Surrogate-model predictions

At the ML-estimated HSE06 level, a defect pair of Ge at the Si position and a vanadium interstitial defect in β-Si₃N₄ in P6₃/m, #176 (remark: shallow levels aren't counted) shows an E(0/-) - E_VBM of 4.14 eV.

According to ML-HSE06, Ag on Hf's site next to Sr on Hf's site in HfO2 in Pca21 (remark: shallow levels aren't counted) has an E(2-/3-) - E_VBM of 1.58 eV.

According to estimated HSE06, the Ta(Al)–Ta(Al) center in θ-Al₂O₃ in C2/m, #12 (remark: shallow levels aren't counted) has an E(2+/+) - E_VBM of 4.1 eV.

According to surrogate HSE06, the Si(O)–Y(Ge) center in quartz-type GeO₂ (remark: shallow levels aren't counted) has an E(2-/3-) - E_VBM of 5.21 eV.

According to ML-HSE06, the Ru(C)–Sc(C) center in β-SiC (remark: shallow levels aren't counted) has an E(+/0) - E_VBM of 1.95 eV.

According to ML-HSE06, As on Si's site next to interstitial Fe in diamond cubic Si in Fd-3m (remark: shallow levels aren't counted) has an E(+/0) - E_VBM of 1.05 eV.